# Estimates from a network trained on simulations for known or invented materials (not simulated directly)

| Crystal | Symmetry | Functional | Estimated band gap [eV] |
|---|---|---|---|
| ScY3P4 | Cmmm | ML-r²SCAN | 0.00 |